* amorphous Si41Sc41Sr18 oxynitride with 16% N: an ML model of a learned potential mass density ρ_m 3.46 g/cm³